Surrogate-model predictions for real and hypothetical materials (not simulated directly):

With ML-r2SCAN, quasi-harmonic to first order, we obtain for NiIr$_3$ [I4/mmm] an α$_V$/3 at 300 K (r2SCAN) of 7.7 ppm/°C.

Calculations on La$_3$Al$_2$Ga$_3$O$_{12}$ [P1] with ML-r2SCANh yield an optical permittivity ε$_{opt}$ of 3.87.

With ML-r²SCAN, we obtain for CdPt$_4$S$_5$ [I$\bar{4}$m2] (remark: without LO-TO splitting) an ω$_{max}$(Γ) of 450 cm⁻¹.

Calculations on UAlFeO6 [P42/mnm] with ML-r²SCAN yield an average lattice thermal conductivity κ$_L$ at 300 K without isotope scattering (Boltzmann transport equation, r2SCAN) of 9.1 W/(m K).